Machine-learning estimates, not calculations

According to estimated HSE06, Mo occupying one Hf site with Mg at a site normally held by Hf as its nearest neighbour in HfO2 (Pca21) has a binding energy (positive if they attract) (Mg_Hf(-2) + Mo_Hf(+2) → Mg_Hf–Mo_Hf(0)) of 0.96 eV.